At the ML-DFT-r2SCAN level, Na₂Sn₂Ca₂O₇ (space group C2/c) shows a formation energy from the elements of -2.28 eV atom⁻¹.

At the ML-r2SCAN+U level, CsFeTeO₄·6H₂O (space group F4̄3m) shows an effective hole mass of 10.4 m_e.

According to ML-r2SCAN+rVV10, the (110) surface of Hf2Ge (space group I4/mmm) has a work function of 4.02 eV.

According to ML-DFT-r2SCAN, PdMg (space group P4/mmm) has an average linear thermal expansivity at T = 300 K of 15.3 ppm/K.

At the ML-DFT-r2SCAN level, BaPdCd5 (space group P3m1) shows a predicted energy gap of 0.00 eV.

According to ML-r2SCAN with HSE06 band edges, a cobalt dopant on a niobium site (Co_Nb) in scandium orthoniobate (ScNbO₄) (space group Pnc2) (remark: further charges may be stable) has a transition level ε(0/1−) measured from the VBM of 1.44 eV.

At the ML-r2SCAN+U level, Sr₂NiPtO₆ (space group Cmmm) shows a plasma frequency of 1.47 eV.

At the ML-r2SCAN with hybrid band edges level, amorphous Zr0.8Sc0.2O1.9 on Si (remark: a learned potential made the glass; this method failed a lab check) shows a conduction band offset (CBO, Zr₀.₈Sc₀.₂O₁.₉ relative to Si) of 1.19 eV.